Surrogate-model predictions

bixbyite Sc2O3, diffusion of interstitial Cd, q = +2
functional: ML-predicted r2SCAN meta-GGA
migration barrier: 1.42 eV